Estimated by a model fitted to DFT

Within ML-r2SCAN+rVV10, Bi(0001) [R-3m] grown on InF₃(01-12) [R-3c] (remark: this method failed a lab check: work of separation) is found to have a work of separation of 0.46 J/m². Within ML-r2SCAN+rVV10, YZn(100) [Pm-3m] grown on Mo₃Ge(110) [Pm-3n] is found to have a work of separation of 4.11 J/m². Within ML-r2SCAN+rVV10, LaS(100) [Fm-3m] grown on FeP₂(101) [Pnnm] (remark: this method failed a lab check: work of separation) is found to have a work of separation of 2.54 J/m². MgAu(111) [Pm-3m] grown on Sc₂C(0001) [P-3m1] was studied in ML-r2SCAN+rVV10, where its work of separation equals 2.7 J/m². Within ML-r2SCAN+rVV10, Al(111) [Fm-3m] grown on La₁₀Si₈O₃(10-10) [P6/mmm] is found to have a work of separation of 1.78 J/m². Within ML-r2SCAN+rVV10, Ca₄P₂O(001) [I4/mmm] grown on ZnTe(100) [F-43m] is found to have a work of separation of 0.94 J/m². Within ML-r2SCAN+rVV10, FePd(101) [P4/mmm] grown on Pt(100) [Fm-3m] is found to have a work of separation of 4.2 J/m². Au(111) [Fm-3m] grown on Cu₃PSe₄(010) [Pmn2₁] was studied in ML-r2SCAN+rVV10 (remark: this method failed a lab check: work of separation), where its work of separation equals 0.86 J/m². Ni₂B(110) [I4/mcm] grown on Sr₄As₂O(001) [I4/mmm] was studied in ML-r2SCAN+rVV10 (remark: this method failed a lab check: work of separation), where its work of separation equals 1.64 J/m². NbRu(101) [P4/mmm] grown on CoGa₃(001) [P4₂/mnm] was studied in ML-r2SCAN+rVV10, where its work of separation equals 3.65 J/m². Within ML-r2SCAN+rVV10, TbHg(111) [Pm-3m] grown on Fe₄N(111) [Pm-3m] is found to have a work of separation of 3.45 J/m². Within ML-r2SCAN+rVV10, IrGe(011) [Pnma] grown on MoP(10-11) [P-6m2] is found to have a work of separation of 2.99 J/m².